Estimates for ideal, clean interfaces

| Formula | Theory | Remark | Result |
|---|---|---|---|
| fcc Ag (110) grown on orthorhombic Ru5Si3 (100) | ML-estimated r2SCAN+rVV10 | - | interface separation energy 2.6 J/m^2 |
| CaTiO3 (001)/Sn (100) interface | ML-estimated r2SCAN+rVV10 | this method failed a lab check: a work of adhesion's change between two substrates | work of interfacial separation per unit area 0.5 J/m^2 |
| Fm-3m Pt(111) on P4/nmm LaCuOSe(101) | ML-estimated r2SCAN+rVV10 | this method failed a lab check: work of separation | interface separation energy 1.7 J/m^2 |
| Cmcm NbB(111) on P21/c Pt5Se4(001) | ML-estimated r2SCAN+rVV10 | - | interface separation energy 2.7 J/m^2 |
| tetragonal Co2B (101) grown on rhombohedral Zr3O (11-23) | ML-estimated r2SCAN+rVV10 | - | interface separation energy 4.6 J/m^2 |
| perovskite Ti3AlC (110) grown on L12 ThRh3 (111) | ML-estimated r2SCAN+rVV10 | - | interface separation energy 4.5 J/m^2 |
| cubic Mo3Si (110) grown on cubic Cu3NbS4 (110) | ML-estimated r2SCAN+rVV10 | this method failed a lab check: work of separation | interface separation energy 2.7 J/m^2 |
| Im-3m Li(110) on Fd-3m LaMg2(110) | ML-estimated r2SCAN+rVV10 | - | interface separation energy 1.3 J/m^2 |
| P4/mmm FePt(001) on Cmcm ZrSi2(010) | ML-estimated r2SCAN+rVV10 | - | interface separation energy 5.1 J/m^2 |
| F-43m BAs(111)A on R-3m NaTmS2(0001) | ML-estimated r2SCAN+rVV10 | - | interface separation energy 0.4 J/m^2 |
| TiSi2 (010) [Fddd] grown on trigonal CaMg2Bi2 (0001) | ML-estimated r2SCAN+rVV10 | this method failed a lab check: work of separation | interface separation energy 1.5 J/m^2 |
| P-43m Cu3NbS4(100) on P-31m SrSb2O6(10-12) | ML-estimated r2SCAN+rVV10 | - | interface separation energy 0.9 J/m^2 |
| Fm-3m Ir(110) on Im-3m Fe(110) | ML-estimated r2SCAN+rVV10 | - | interface separation energy 5.1 J/m^2 |
| P6/mmm MgB2(10-10) on P63/mmc Mo2GaC(0001) | ML-estimated r2SCAN+rVV10 | - | interface separation energy 5.3 J/m^2 |
| hexagonal SrAg5 (0001) grown on hexagonal La (0001) | ML-estimated r2SCAN+rVV10 | - | interface separation energy 2 J/m^2 |
| Pm-3m LaB6(111) on P63mc InN(10-10) | ML-estimated r2SCAN+rVV10 | this method failed a lab check: work of separation | interface separation energy 1.8 J/m^2 |